Surrogate-model predictions

When Bi (0001) on In2O3 (01−12) (corundum structure) is calculated with ML-r2SCAN+rVV10 (remark: this method failed a lab check: a work of adhesion's change between two substrates), the interfacial work of separation is 0.59 J/m².